the junction between Ga0.9375In0.0625As and GaP0.1875As0.8125 grown on AlAs0.5625P0.4375(001) was studied in ML-HSE06 + SOC (remark: this method failed a lab check), where its electron barrier from the first layer into the second equals 0.2 eV. In0.6875Al0.3125P/In0.125Ga0.875As on GaSb(110) was studied in ML-HSE06 + SOC (remark: this method failed a lab check), where its electron barrier from the first layer into the second equals -0.6 eV. Within ML-HSE06 + SOC, GaSb/Zn0.25Mg0.75S on GaSb(001) (remark: this method failed a lab check) is found to have an electron barrier from the first layer into the second of 0.1 eV. Si0.53125Ge0.46875/In0.25Ga0.75As0.625P0.375 on Ge(110) was studied in ML-HSE06 + SOC (remark: this method failed a lab check), where its electron barrier from the first layer into the second equals 0.1 eV. In0.4375Ga0.5625P/In0.375Ga0.625As0.375P0.625 on ZnS(001) was studied in ML-HSE06 + SOC (remark: this method failed a lab check), where its electron barrier from the first layer into the second equals -0.1 eV. Within ML-HSE06 + SOC, the junction between AlP and Ga0.8125Al0.1875P grown on GaP(110) (remark: this method failed a lab check) is found to have an electron barrier from the first layer into the second of 0.5 eV. AlAs0.625Sb0.375/In0.6875Al0.3125As0.125P0.875 on InP(001) was studied in ML-HSE06 + SOC (remark: this method failed a lab check), where its electron barrier from the first layer into the second equals -0.2 eV. Within ML-HSE06 + SOC, Al0.625Ga0.375As/Zn0.1875Mg0.8125S on Zn0.03Cd0.97S(001) (remark: this method failed a lab check) is found to have an electron barrier from the first layer into the second of 0.1 eV. Within ML-HSE06 + SOC, the junction between Ge0.46875Si0.53125 and Ge0.53125Si0.46875 grown on Si0.15625Ge0.84375(001) (remark: this method failed a lab check) is found to have an electron barrier from the first layer into the second of 0.1 eV. the junction between Al0.0625In0.9375Sb and In0.125Al0.875As0.1875Sb0.8125 grown on GaSb(001) was studied in ML-HSE06 + SOC (remark: this method failed a lab check), where its electron barrier from the first layer into the second equals 0.5 eV. the junction between GaP and Al0.5625Ga0.4375As0.3125P0.6875 grown on GaAs(001) was studied in ML-HSE06 + SOC (remark: this method failed a lab check), where its electron barrier from the first layer into the second equals 0.0 eV. Within ML-HSE06 + SOC, Al0.1875Ga0.8125P/In0.125Al0.5Ga0.375As on GaAs(001) (remark: this method failed a lab check) is found to have an electron barrier from the first layer into the second of 0.3 eV.